# Surrogate-model predictions for real and hypothetical materials (not simulated directly)

| Compound | Space group | System | Theory | Migration energy [eV] |
|---|---|---|---|---|
| LiAgS | Pnma | interstitial silver diffusion, ion charge: 1, path: the easiest | ML-HSE06 on a learned potential's paths | 0.05 |
| Ca2SiO4 | P2_1/m | v_Ca migration, ion charge: 2, path: the easiest | ML-HSE06 on a learned potential's paths | 0.98 |
| In4RhTc | Pmma | interstitial indium diffusion, path: the easiest | ML-r2SCAN on a learned potential's paths | 0.42 |
| GaAs | F-43m | v_Ga migration, ion charge: 3, path: the easiest | ML-r2SCAN+rVV10 on a learned potential's paths | 1.84 |
| Cd8Te7Se | F-43m | v_Cd migration, ion charge: 2, path: the easiest | ML-HSE06 on a learned potential's paths | 0.96 |
| LuNbO4 | P2/c | O migration by the vacancy mechanism, charge: -2, path: the easiest | ML-HSE06 on a learned potential's paths | 0.83 |
| CdNiP2O7 | C2 | Ni migration by the vacancy mechanism, charge: 2, path: the easiest | ML-r2SCAN+U on a learned potential's paths | 1.66 |
| GeAs2Te4 | R-3m | v_Ge migration, ion charge: 2, path: the easiest | ML-r2SCAN+rVV10 on a learned potential's paths | 1.72 |